Estimates, from a fitted model

Columns: ML-estimated electron affinity [eV]; ML-estimated formation enthalpy [eV per atom]
Be₃P₂ | 3.3, -0.49
Sr₀.₉₈Ba₀.₀₂TiO₃ | 3.8, -3.5
Zn₀.₉Sn₁.₁N₂ | 4.7, -0.13
Nb2Se8.1S0.9 | 3.8, -0.57
CI₃P₂S₅Sn | 3.8, -0.18